Ge₄As₂Te₇ (0001) deposited on Cu₂HgSiTe₄ (110) was studied in ML-r2SCAN+rVV10 (remark: this method failed a lab check), where its work of interfacial separation equals 0.32 J/m2.

Within ML-DFT (r2SCAN), InNH₃F₃ [R3c] is found to have an ε(0) of 6.21.

the N impurity in Pt at T = 450 K was studied in ML-DFT (r2SCAN), where its grain boundary segregation free energy equals -0.43 eV.

Within ML-hybrid DFT (HSE06), CrInO₄ [Cmcm] is found to have a predicted band gap Eg of 2.29 eV.

Sc5Sn3 on InAlAs2(110) was studied in ML-DFT (r2SCAN), where its specific interface energy γi equals -0.56 J/m2.

SrO-terminated strontium titanate (001) (cubic perovskite structure) covered by aluminum (111) was studied in ML-r2SCAN+rVV10 (remark: this method failed a lab check), where its work of separation (WoS) equals 0.92 J/m2.

Within ML-r2SCAN+rVV10 with HSE06 band edges, lithium carbonate (001) (zabuyelite structure) covered by rhenium (0001) is found to have a φBn of 3.92 eV.

a LaIr₅ contact to silicon (110) was studied in ML-DFT (r2SCAN), where its specific interface energy γi equals -1.81 J/m2.

Within ML-r2SCAN+rVV10, rhenium pentafluoride [C2/c] is found to have a shear modulus of 13.3 GPa.

Within ML-r2SCAN+rVV10, the (0001) facet of thallium antimony sulfide [R3̄m] (from the bulk band edges) is found to have an E_vac − E_VBM of 3.64 eV.

non-crystalline S₄₂Ge₂₄Si₁₅Se₁₁Ga₈ was studied in ML-r2SCAN+D3 (remark: a learned potential made the glass), where its predicted energy gap excluding band tails equals 1.86 eV.

Within ML-DFT-PBEsol, Pb₂In₅Sr [P4/mmm] is found to have a shear modulus of 10.2 GPa.

Within ML-DFT (r2SCAN), the (111) facet of GaNi₆Sc₁₂ [Im3̄] is found to have a workfunction of 3.64 eV.

non-crystalline Se₄₄Ge₄₃As₁₃ was studied in ML-DFT (r2SCAN) (remark: a learned potential made the glass), where its static relative permittivity equals 17.6.

The (101) facet of TiAg₃F₉ [Cc] was studied in ML-DFT (r2SCAN), where its E_vac − E_VBM equals 7.92 eV.

amorphous Si97Sc3 oxynitride with 16% N was studied in ML-hybrid DFT (HSE06) (remark: a learned potential made the glass), where its predicted band gap including tail states equals 4.82 eV.

Within ML-DFT (r2SCAN), non-crystalline Se₅₃Zr₃₈As₉ (remark: a learned potential made the glass) is found to have a static relative permittivity of 21.3.

an Ir₃Ta gate on zirconia was studied in ML-DFT (r2SCAN) (remark: a learned potential made the glass; this method failed a lab check), where its WF_eff equals 4.51 eV.

Within ML-r2SCAN+rVV10, TiMgB₂P₄ [I4̄] is found to have a predicted band gap Eg of 0.15 eV.

Neutral V(N) in Ga₃Ca₃N₅ [P1̄] (N-rich) was studied in ML-DFT (r2SCAN), where its defect formation energy equals 2.55 eV.

lanthanum lutetium oxide (100) deposited on copper germanide (001), lattice match 2 was studied in ML-r2SCAN+rVV10 (remark: this method failed a lab check), where its work of interfacial separation equals 1.28 J/m2.

Within ML-r2SCAN+rVV10 with HSE06 band edges, silver molybdate (110) with a ditantalum silicide (101) overlayer (remark: this method failed a lab check) is found to have a φBn of 1.60 eV.

Within ML-DFT (r2SCAN), a ScNi₂ contact to boron arsenide (110) is found to have a specific interface energy γi of 0.46 J/m2.

Within ML-DFT (r2SCAN), NpCuTlS₃ [Cmcm] is found to have a predicted band gap Eg of 0.84 eV.

N(O) in lead fluoride sulfate [C2/c] was studied in ML-r2SCAN with HSE06 band edges (remark: further charges may be stable), where its charge-state transition level (-/0) referenced to the VBM equals 1.35 eV.

Within ML-DFT (r2SCAN), the (10-14) surface of HgZn3Se3S [R3m] is found to have an E_vac − E_VBM of 5.88 eV.

Au₂BiS₃ [Fdd2] was studied in ML-hybrid DFT (HSE06), where its predicted band gap Eg equals 0.00 eV.

Within ML-r2SCAN+rVV10, SrCaSi (100) deposited on Y₃TaO₇ (010) (remark: this method failed a lab check) is found to have a work of interfacial separation of 1.28 J/m2.

Within ML-hybrid DFT (HSE06), SnRh₂Ca [Fm3̄m] is found to have a predicted band gap Eg of 0.00 eV.

Within ML-r2SCAN+rVV10 with HSE06 band edges, InGaAs₂ (100) [zincblende (110)] with a Zr₅Te₄ (110) overlayer, lattice match 3 (remark: this method failed a lab check) is found to have a φBn of 0.08 eV.

amorphous Hf33La30Al28Ni9 oxynitride with 22% N was studied in ML-r2SCAN with HSE06's shift (remark: a learned potential made the glass; this method failed a lab check), where its predicted optical band gap (Tauc) equals 3.85 eV.

Within ML-r2SCAN with HSE06 band edges, O on F's site in YF3 [P63/m] (in the growth that favours it most) (remark: further charges may be stable) is found to have an E_form (EF at midgap) of 0.75 eV.